Surrogate-model predictions

We ran ML-estimated r²SCAN+rVV10 on BaMoO3(110) deposited on WS2(0001) (remark: this method failed a lab check: work of separation) and found that its separation work is 0.4 J m-2.
We ran ML-estimated r²SCAN+rVV10 on BaZnF4(110) deposited on Te(10-10) and found that its separation work is 0.3 J m-2.
We ran ML-estimated r²SCAN+rVV10 on Im-3m Nb(110) on Im-3m Mo(100) and found that its separation work is 4.8 J m-2.
When P63/mmc NiSb(0001) on Fm-3m NaCl(100) is calculated with ML-estimated r²SCAN+rVV10 (remark: this method failed a lab check: work of separation), the separation work is 0.7 J m-2.